Neural-network predictions (not first-principles results):

* Na2ZnI4(110) (No. 62), from the bulk band edges: ML-HSE06 hybrid DFT ionization potential 7.20 eV
* interface between Ga (010) and B-terminated Mo2B (001): ML-r2SCAN+rVV10 (remark: this method failed a lab check) work of separation 2.68 J/m²